Estimates from a network trained on simulations for real and hypothetical materials

We ran ML-r2SCAN meta-GGA on monoclinic Ca₂LuRuO₆(101̄) (P2₁/c) (from the bulk band edges) and found that its electron affinity is 4.41 eV.
We ran ML-HSE06 hybrid DFT on monoclinic Ba₂LaSbO₆(102̄) (P2₁/c) (from the bulk band edges) and found that its electron affinity is 0.30 eV.
We ran ML-r²SCAN+U on monoclinic CaFeGe₂O₆(010) (C2/c) (from the bulk band edges) and found that its electron affinity is 3.64 eV.
We ran ML-HSE06 hybrid DFT on monoclinic S₂H₁₀HgCl₄O₂(011) (P2₁/c) (from the bulk band edges) and found that its electron affinity is 3.57 eV.
When trigonal BiInTe(0001) (P3̄m1) (from the bulk band edges) is calculated with ML-r2SCAN meta-GGA, the electron affinity is 4.46 eV.
We ran ML-HSE06 hybrid DFT on hexagonal Na₃Sr₃AlP₄(101̄1) (P6₃mc) (from the bulk band edges) and found that its electron affinity is 1.11 eV.
When the (101) surface of W11SO36 (Pmmm) (from the bulk band edges) is calculated with ML-r2SCAN meta-GGA, the electron affinity is 7.23 eV.
We ran ML-r2SCAN meta-GGA on tetragonal BeSiSb₂(110) (I4̄2d) (from the bulk band edges) and found that its electron affinity is 4.13 eV.